Estimates, from a fitted model

# ML-estimated shear wave velocity [km/s]; ML-estimated Debye temperature θ_D [K]
ZrV4Ga8: 3.44 440
Ca₀.₀₂Ba₀.₉₈: 1.28 110
Sr₃Y₂Tl₆O₁₅: 2.45 320
CeTi₂: 1.88 210
TbGa₂PdI₈Cl₃: 1.24 120
Ba₀.₉₇Eu₀.₀₃: 1.26 110
Cr₂C (space group Pbcn): 4.28 660
GaH₂N: 2.96 420
Li₄ZrSi₂: 3.70 450
CsAsPbS₄: 1.41 150
S₄I₂O₁₅: 1.86 230
Mg₁.₀₇₁Ag₀.₀₂Zn₀.₀₀₈₁Pb₀.₀₀₀₉Se (space group P6₃/mmc): 2.86 340
GaAg₀.₁Au₂.₉Se₄: 1.33 150
Ba₃Ti₃BeAl₂O₁₃: 3.60 480
Mn2Rh: 2.95 380
Mn₃N: 3.61 480
HfNiSb (space group F-43m): 2.37 290